Estimated by a model fitted to DFT

Fm-3m HfN(100) on Ibam Ba2ZnSb2(010) | estimated r2SCAN+rVV10 (remark: this method failed a lab check: work of separation) | work of separation 0.9 J/m²
YB4(100) (P4/mbm)/CuAu(110) (P4/mmm) interface | estimated r2SCAN+rVV10 | work of separation 2.68 J/m²
WN(10-10) (P-6m2)/ZnAl2Se4(100) (I-4) interface | estimated r2SCAN+rVV10 (remark: this method failed a lab check: work of separation) | work of separation 0.26 J/m²
Cr3C2(001) (Pnma)/LiAlGe(110) (F-43m) interface | estimated r2SCAN+rVV10 (remark: this method failed a lab check: work of separation) | work of separation 2.66 J/m²
Pt3Ge2(001) (Pnma)/ZnS(10-10) (P63mc) interface | estimated r2SCAN+rVV10 (remark: this method failed a lab check: work of separation) | work of separation 0.9 J/m²
Pnma Cr3C2(001) on Pm-3m PbTiO3(100) | estimated r2SCAN+rVV10 (remark: this method failed a lab check: work of separation) | work of separation 3.22 J/m²
BaMoO3(100) (Pm-3m)/MoS2(0001) (P63/mmc) interface | estimated r2SCAN+rVV10 (remark: this method failed a lab check: work of separation) | work of separation 1.17 J/m²
Cd(0001)/scheelite-type CaMoO4(112) | estimated r2SCAN+rVV10 (remark: this method failed a lab check: a work of adhesion's change between two substrates) | work of separation 0.4 J/m²
Ag(111) (Fm-3m)/InOF(100) (Fddd) interface | estimated r2SCAN+rVV10 (remark: this method failed a lab check: work of separation) | work of separation 1.11 J/m²
GaN(11-20) (P63mc)/BiO2(100) (C2/c) interface | estimated r2SCAN+rVV10 | work of separation 1.16 J/m²
Au(111) (Fm-3m)/ZnAl2O4(111) (Fd-3m) interface | estimated r2SCAN+rVV10 (remark: this method failed a lab check: work of separation) | work of separation 1.73 J/m²
Bi2Ru2O7(100) (Fd-3m)/MoP(10-10) (P-6m2) interface | estimated r2SCAN+rVV10 | work of separation 1.38 J/m²